Estimated by a model fitted to DFT

formula	symmetry	case	functional	remark	result
cubic Y2O3	Ia-3	complex of the Y_O substitutional defect and substitutional C on the O site at nearest-neighbour separation	estimated HSE06	shallow levels aren't counted	(-1/-2) level measured from the valence band maximum 4.91 eV
β-Ga2O3	-	substitutional Hf on the Ga site next to Mo at a site normally held by Ga	ML-predicted HSE06	-	binding energy associated with Hf_Ga(+1) + Mo_Ga(0) → Hf_Ga–Mo_Ga(+1) 0.07 eV
α-Al2O3	-	K_Al substitutional defect in the first coordination shell of N on the O sublattice	ML-estimated HSE06	-	reaction energy gain for K_Al(0) + N_O(+2) → K_Al–N_O(+2) 4.07 eV
diamond cubic Si	Fd-3m	extra Cr atom between lattice sites directly beside a vacancy on the Si sublattice	ML-estimated HSE06	-	binding energy, neutral complex from neutral partners 2.87 eV
monoclinic HfO2	P21/c	nearest-neighbour pair of substitutional As on the O site and a single Mg atom replacing Hf	estimated HSE06	-	binding energy (positive if they attract) (As_O(+1) + Mg_Hf(-2) → As_O–Mg_Hf(-1)) 1.43 eV
Hf0.5Zr0.5O2 in hafnia's polar orthorhombic form, with Hf and Zr in alternate (001) planes	-	Cr atom at an interstitial site, q = +2	estimated r2SCAN	-	migration energy 2.33 eV
4H-SiC	P63mc	aluminum in place of one silicon atom next to a cobalt atom at an interstitial site	ML-estimated HSE06	-	pair binding energy for a Fermi level at the valence band's top 1.2 eV
alpha-quartz SiO2	P3221	single O vacancy and an extra Cu atom between lattice sites on neighbouring sites	surrogate HSE06	-	binding energy for E_F pinned at mid-gap 0.85 eV
fluorite CaF2	-	Cu_i interstitial beside substitutional cadmium on the calcium sublattice	surrogate HSE06	shallow levels aren't counted	+2/+1 level, VBM-referenced 3.31 eV
monoclinic ZrO2	P21/c	N_O substitution next to a missing Zr atom	surrogate HSE06	shallow levels aren't counted	ε(+1/0) − E_V 2.49 eV
rutile TiO2	-	first-neighbour pair formed by a single Ge atom replacing Ti and Mg occupying one Ti site	ML-estimated HSE06	shallow levels aren't counted	energy of the 0/-2 transition below the conduction band bottom 2.88 eV
hafnon, HfSiO4	-	Cu_Hf-Mn_i pair	ML-estimated HSE06	-	binding energy of the pair in charge state -3 1.06 eV
β-Si3N4	-	As_Si-Ga_N pair	ML-predicted HSE06	-	binding energy for E_F pinned at the valence band's top 0.04 eV
CuAu-I ordered InGaAs2	-	F_As-Re_In pair, an ordered alloy	ML-estimated HSE06	-	binding energy associated with F_As(0) + Re_In(+1) → F_As–Re_In(+1) 0.64 eV
zircon, ZrSiO4	-	Y on the Zr site beside Ba in place of one Zr atom	estimated HSE06	-	binding energy, neutral complex from neutral partners 0.5 eV
wurtzite AlN	P63mc	complex of arsenic substituting for aluminum and substitutional titanium on the aluminum sublattice	ML-HSE06	-	pair binding energy at total charge -2 0.92 eV
CdTe	F-43m	vacancy-mediated Y diffusion, zinc-blende, on Cd's site, paired with a vacancy of Cd, charge -1	surrogate r2SCAN	-	energy barrier for diffusion (excluding formation) 1.28 eV
wurtzite GaN	-	tellurium in place of one nitrogen atom beside iron replacing a gallium atom	surrogate HSE06	shallow levels aren't counted	thermodynamic +1/0 level above the valence band 1.96 eV
diamond-cubic Ge	-	complex formed by C on a lattice site and vanadium on a lattice site	ML-DFT-HSE06	shallow levels aren't counted	transition level (+1/-1) below Ec 0.54 eV
LiTaO3	R3c	Br interstitial carrying total charge +3, rhombohedral	estimated r2SCAN	-	migration energy 1.79 eV
GeO2	-	0 state of Pd in interstitial configuration, rutile	ML-estimated HSE06	-	migration energy 0.37 eV
wurtzite ZnO	-	Fe on Zn's site next to Sn on Zn's site	ML-estimated HSE06	-	energy gain upon Fe_Zn(+1) + Sn_Zn(+2) → Fe_Zn–Sn_Zn(+3) -0.77 eV
bixbyite In2O3	-	single Si atom replacing O next to Y substituting for In	surrogate HSE06	-	binding energy associated with Si_O(-1) + Y_In(0) → Si_O–Y_In(-1) -0.32 eV
C	Fd-3m	nearest-neighbour pair of the Ni interstitial and In on the C sublattice	surrogate HSE06	-	defect-pair binding energy for In_C(-1) + Ni_i(+1) → In_C–Ni_i(0) 2.2 eV
tetragonal SrTiO3	-	Ca_Sr-H_i complex	ML-estimated HSE06	-	binding energy (positive if they attract) (Ca_Sr(0) + H_i(+1) → Ca_Sr–H_i(+1)) -0.07 eV
zinc-blende SiGe	F-43m	nearest-neighbour configuration of a single Mg atom replacing Si and a single In atom replacing Ge, an ordered alloy	surrogate HSE06	-	binding energy of the neutral pair 0.65 eV